Values estimated by a neural network:

* monolayer WSSe (S side down) on In(001): ML-r2SCAN+rVV10 with HSE06 band edges (remark: this method failed a lab check) φBn 0.36 eV
* 1L-SnS/Mo(111) interface: ML-r2SCAN+rVV10 ideal work of separation (unrelaxed) 3.86 J/m2
* NiV7Ge7B2 [Fmmm, no. 69], Ge vacancy hopping, path: the easiest: ML-r2SCAN on a learned potential's paths migration barrier 0.64 eV
* AlPt9V2 [P4/mmm, no. 123], (101) surface plane: ML-r²SCAN vacuum work function 4.91 eV
* RaBaSiO4 [Pnma, no. 62]: ML-r2SCAN, quasi-harmonic to first order average linear CTE at 300 K (r2SCAN) 14.5 ppm/K
* Pb(111)/CaTiO3(100): ML-r2SCAN+rVV10 (remark: this method failed a lab check) interface separation energy 0.48 J/m2
* Ge–Si–As–S glass (31 at.% Ge, 15 at.% Si, 8 at.% As and 46 at.% S): ML-r2SCAN+D3 (remark: a learned potential made the glass) predicted Eg excluding tail states 1.74 eV
* CdK4As2 [R-3m, no. 166]: ML-r2SCAN and r2SCAN+rVV10 ε_inf 4.72
* Sr2FeWO6 [P21/c], neutral W vacancy, W-rich: ML-r2SCAN+U formation energy 6.11 eV
* TaTi6NbIn4 [R32]: ML-r²SCAN K0 120 GPa
* CdP2(100) covered by Cu2CdSnS4(103): ML-r2SCAN+rVV10 with HSE06 band edges VBM of Cu2CdSnS4 relative to CdP2 -0.02 eV
* GeSn (Sn content 6.25%)/SiGe (Ge content 75%) heterostructure, (001) orientation, at the in-plane lattice constant of Si0.75Ge0.25: ML-HSE06 with spin–orbit coupling (remark: this method failed a lab check) CBM of Si0.25Ge0.75 relative to Ge0.9375Sn0.0625 -0.06 eV